Machine-learning estimates, not calculations

When cubic rubidium bromide (100) covered by orthorhombic Pt2Ge3 (001) is calculated with ML-r²SCAN+rVV10 (remark: this method failed a lab check: work of separation), the work of interfacial separation is 0.31 J/m².

We ran ML-r²SCAN+rVV10 on hexagonal tantalum disilicide (0001) covered by monoclinic CuAl (10-1) and found that its work of interfacial separation is 3.11 J/m².

When P63/mmc Hf2S(0001) on Im-3m Mo(100) is calculated with ML-r²SCAN+rVV10, the work of interfacial separation is 5.12 J/m².

We ran ML-r²SCAN+rVV10 on orthorhombic barium iodide (001) covered by cubic PdCu3 (111) (remark: this method failed a lab check: work of separation) and found that its work of interfacial separation is 0.78 J/m².

We ran ML-r²SCAN+rVV10 on tetragonal bismuth oxyfluoride (001) covered by tetragonal dicobalt boride (211) (remark: this method failed a lab check: work of separation) and found that its work of interfacial separation is 0.88 J/m².

We ran ML-r²SCAN+rVV10 on cubic beryllium sulfide (110) covered by cubic indium phosphide (110) and found that its work of interfacial separation is 0.29 J/m².

When hexagonal hafnium (10-10) covered by hexagonal molybdenum phosphide (10-10) is calculated with ML-r²SCAN+rVV10, the work of interfacial separation is 4.39 J/m².

When P-4m2 InGaSb2(100) [zincblende (110)] on P63mc CuI(10-10) is calculated with ML-r²SCAN+rVV10, the work of interfacial separation is 0.23 J/m².

When vanadium (110)/N-terminated antiperovskite-structured Ti3AlN (001) is calculated with ML-r²SCAN+rVV10 (remark: this method has passed no lab check, and failed one on pairs that react), the work of separation (WoS) is 3.98 J/m².

When hexagonal La10Si8O3 (10-10) covered by hexagonal palladium silicide (11-21) is calculated with ML-r²SCAN+rVV10, the work of interfacial separation is 2.56 J/m².

We ran ML-r²SCAN+rVV10 on orthorhombic ruthenium diboride (110) covered by cubic trivanadium silicide (110) and found that its work of interfacial separation is 4.76 J/m².

We ran ML-r²SCAN+rVV10 on hexagonal boron nitride (0001) covered by tetragonal barium orthostannate (001) and found that its work of interfacial separation is 0.4 J/m².

When cubic Mo3Ge (100) covered by rhombohedral Mo3Te4 (10-11) is calculated with ML-r²SCAN+rVV10, the work of interfacial separation is 2.41 J/m².

When gold (001)/CrB-structured yttrium monosilicide (010) is calculated with ML-r²SCAN+rVV10 (remark: this method has passed no lab check, and failed one on pairs that react), the work of separation (WoS) is 2.6 J/m².

We ran ML-r²SCAN+rVV10 on cubic strontium oxide (100) covered by hexagonal beryllium (0001) (remark: this method failed a lab check: work of separation) and found that its work of interfacial separation is 0.72 J/m².

We ran ML-r²SCAN+rVV10 on cubic calcium selenide (100) covered by tetragonal copper indium diselenide (110) and found that its work of interfacial separation is 0.33 J/m².